Machine-learning estimates, not calculations

ferroelectric orthorhombic hafnium oxide, yttrium–vacancy defect pair (Y_{Hf}–V_{Hf})
functional: surrogate HSE06
binding energy (positive if they attract) (Y_Hf(-1) + v_Hf(0) → Y_Hf–v_Hf(-1)): 0.37 eV